Estimates for ideal, clean interfaces

* Mo₂B(211) grown on PtS(101): estimated r2SCAN+rVV10 (remark: this method failed a lab check: work of separation) work of separation 2.86 J m-2
* C2/m Nb2Se(001) on C2/m TiO(201): estimated r2SCAN+rVV10 work of separation 1.68 J m-2